Estimated by a model fitted to DFT

YSi(111) (Cmcm)/MoS<sub>2</sub>(0001) (P6<sub>3</sub>/mmc) by ML-r²SCAN+rVV10 (remark: this method failed a lab check: work of separation) → work of separation 0.69 J/m²
W(100) (Im-3m)/Bi(0001) (R-3m) by ML-r²SCAN+rVV10 → work of separation 2.39 J/m²
TaO<sub>2</sub>(101) (P4<sub>2</sub>/mnm)/Ti<sub>2</sub>O(10-10) (P-3m1) by ML-r²SCAN+rVV10 → work of separation 3.89 J/m²
ScF<sub>3</sub>(110) (Pm-3m)/NaBr(100) (Fm-3m) by ML-r²SCAN+rVV10 → work of separation 0.4 J/m²
Ti<sub>3</sub>InN(111) (Pm-3m)/PdTe(10-10) (P6<sub>3</sub>/mmc) by ML-r²SCAN+rVV10 → work of separation 2.56 J/m²
Ni<sub>2</sub>Si(100) (Pnma)/TiIr<sub>3</sub>(110) (Pm-3m) by ML-r²SCAN+rVV10 → work of separation 5.15 J/m²
Zr<sub>2</sub>Ni(110) (I4/mcm)/La<sub>2</sub>Si<sub>2</sub>O<sub>7</sub>(001) (P2<sub>1</sub>/c) by ML-r²SCAN+rVV10 (remark: this method failed a lab check: work of separation) → work of separation 1.88 J/m²
R-3c Cr2O3(0001) on P-3m1 CaCd2P2(0001) by ML-r²SCAN+rVV10 → work of separation 1.33 J/m²
Fm-3m Cu(100) on P63/mmc Lu(0001) by ML-r²SCAN+rVV10 → work of separation 3.37 J/m²
Pm-3m NdHg(111) on C2/m TaSb2(001) by ML-r²SCAN+rVV10 → work of separation 2.52 J/m²
P63/mmc Ti2GaN(10-11) on Pm-3m ScRh3(100) by ML-r²SCAN+rVV10 → work of separation 4.33 J/m²
Na(110) on Ti-terminated 211 MAX-type Ti<sub>2</sub>SnC(0001) by ML-r²SCAN+rVV10 (remark: this method has passed no lab check, and failed one on pairs that react) → work of separation 1.3 J/m²